Surrogate-model predictions

compound & space group & case & method & result \\
\hline
HfO$_2$ & Pca2$_1$, #29 & $\mathrm{I_{O}}$–$\mathrm{F_{O}}$ center & ML-estimated HSE06 & association energy (positive = bound) for neutral defects 1.32 eV \\
wurtzite GaN & - & $\mathrm{Y_{Ga}}$–$\mathrm{P_{N}}$ center & surrogate HSE06 & association energy (positive = bound) for ($\mathrm{P_{N}}$–$\mathrm{Y_{Ga}}$)$^{••••}$ formed from $\mathrm{P_{N}}^{•}$ + $\mathrm{Y_{Ga}}^{×}$ + 3 h⁺ 0.2 eV \\